Estimates for ideal, clean interfaces

crystal & functional & remark & ideal work of separation [J/m2] \\
\hline
P4/mbm Hf3Ge2(111) on P63/mmc Ti2AlN(0001) & surrogate r²SCAN+rVV10 & - & 3.98 \\
Au(100)/cubic CuI(110) & surrogate r²SCAN+rVV10 & this method failed a lab check: work of separation & 0.92 \\
NiGe(101)/CuInSe$_2$(101) & surrogate r²SCAN+rVV10 & this method failed a lab check: work of separation & 1.32 \\
Ti(10$\bar{1}$0)/CaMoO$_4$(101) & surrogate r²SCAN+rVV10 & this method failed a lab check: work of separation & 2.54 \\
MnTe(0001)/CaSO$_4$(001) & surrogate r²SCAN+rVV10 & - & 0.19 \\
Zr$_5$Al$_3$C(10$\bar{1}$0)/KNbO$_3$(010) & surrogate r²SCAN+rVV10 & this method failed a lab check: work of separation & 1.77 \\
C2/m Ni3Sn4(001) on Fm-3m SrF2(110) & surrogate r²SCAN+rVV10 & this method failed a lab check: work of separation & 0.43 \\
SrMg(110)/Pa(101) & surrogate r²SCAN+rVV10 & - & 1.81 \\
CoPt(001)/BaPdS$_2$(010) & surrogate r²SCAN+rVV10 & this method failed a lab check: work of separation & 2.01 \\
ErSb(100)/Ni$_3$B(010) & surrogate r²SCAN+rVV10 & - & 2.8 \\
I4/mmm In(110) on F-43m LiAlGe(110) & surrogate r²SCAN+rVV10 & this method failed a lab check: work of separation & 1.03 \\
TbZn(111)/SrMg$_2$Bi$_2$(10$\bar{1}$1) & surrogate r²SCAN+rVV10 & this method failed a lab check: work of separation & 1.43 \\
NbGa$_3$(001)/Pd$_3$B(001) & surrogate r²SCAN+rVV10 & - & 2.94 \\
TiGe$_2$(111)/CaWO$_4$(101) & surrogate r²SCAN+rVV10 & this method failed a lab check: work of separation & 0.46 \\
ZrTe$_2$(0001)/Ta(110) & surrogate r²SCAN+rVV10 & - & 1.71 \\
Ru$_2$Si(001)/CoS$_2$(100) & surrogate r²SCAN+rVV10 & - & 2.58 \\
valentinite-type Sb$_2$O$_3$(100)/Be(0001) interface & surrogate r²SCAN+rVV10 & this method failed a lab check: a work of adhesion's change between two substrates & 0.25 \\
R-3c Ni3C(01-12) on Pm-3m LaMg(110) & surrogate r²SCAN+rVV10 & - & 3.52 \\
Al(110)/t-ZrO$_2$(001) & surrogate r²SCAN+rVV10 & this method failed a lab check: work of separation & 1.12 \\
ZnSnSb$_2$(110)/KBr(110) & surrogate r²SCAN+rVV10 & - & 0.45 \\
CoB(210)/tetragonal BaTiO$_3$(100) & surrogate r²SCAN+rVV10 & this method failed a lab check: work of separation & 1.77 \\
PtCoO$_2$(01$\bar{1}$2)/LiAlGe(110) & surrogate r²SCAN+rVV10 & this method failed a lab check: work of separation & 2.06 \\
NbP(001)/monoclinic HfO$_2$(11$\bar{1}$) & surrogate r²SCAN+rVV10 & this method failed a lab check: work of separation & 2.31 \\
Al-terminated 211 MAX-type Ti$_2$AlC(0001)/In(101) interface & surrogate r²SCAN+rVV10 & this method has passed no lab check, and failed one on pairs that react & 1.41 \\